crystal, space group, case, method, remark, result
hexagonal Cr2AlC (10-10)/anti-ThCr2Si2-type La2BiO2 (101) interface, -, -, ML-r²SCAN+rVV10, this method failed a lab check, work of separation 1.17 J/m²
AgVO3 (silver metavanadate), Cm, Si dopant on a vanadium site (Si_V), "an ML model of the study of a defect (r²SCAN, against HSE06's band edges)", further charges may be stable, "defect's formation energy in mid-gap, under the growth that favours it 1.88 eV"
K4Nb2S11, Pca2_1, (110) surface plane, ML-r2SCAN meta-GGA, -, surface energy 0.18 J/m²
Fe (110)/La2SiO5 (−101), -, -, ML-r²SCAN+rVV10, this method failed a lab check, work of separation 1.31 J/m²
amorphous Mg42Ta24Sr22Sb12 oxide, -, -, an ML model of a learned potential, -, density 5.09 g/cm³
GaSi3N5, C2/m, (20-1) surface, ML-r2SCAN meta-GGA, -, ionization potential 6.18 eV
FrTaN2, I-42d, interstitial Ta, ML-HSE06 hybrid DFT, further charges may be stable, transition level above valence band (+1/0) 2.69 eV
CuCr2O6(OH)2, P2_1/c, -, ML-r²SCAN+U, -, mean electron mass 11.4 electron masses